amorphous TaGaOx (Ta:Ga = 59:41) by ML-r²SCAN+rVV10 (remark: a learned potential made the glass) → formation energy E_f -2.66 eV/atom
cubic YSb3 (310) (Pm-3m) by ML-DFT-r2SCAN → work function Φ 4.14 eV